Estimates, from a fitted model

Columns: ML-estimated fundamental band gap [eV]; ML-estimated thermal conductivity [W m⁻¹ K⁻¹]
SnMg2Se4 [Pnma] is 1.73 1.28
Ca1.8HfCd0.2MoO6 is 1.48 2.86
ZnW0.7Mo0.3O4 is 3.32 2.26
HfSeS is 1.51 6.0
Sr2Zn0.85Be0.15Sb2 is 0.76 1.09
BaGeN2 is 3.27 5.9
BaGeSe3 is 1.96 0.71
Zn0.49Cd0.51Cu2SnS4 is 1.39 2.80
CeBaAs2 is 0.68 1.56
FeCo0.12Pb1.88O5 is 1.61 2.57
Au0.75In0.25Sb2S4Cl is 1.67 0.78
Te2N is 0.98 2.55
InSb0.05As0.95 is 0.36 11.6
MoFePd2O6 [R3] is 1.13 3.79
Pb2Zr3Ba3Rb4O13 is 3.58 1.04
LuTm1.85Y0.15FO4 is 6.03 2.47